Values estimated by a neural network for possibly hypothetical materials (not simulated directly).

compound & symmetry & system & theory & work function φ [eV] \\
\hline
Fe8Ga & No. 139 & (103) facet & ML-DFT-r2SCAN & 4.07 \\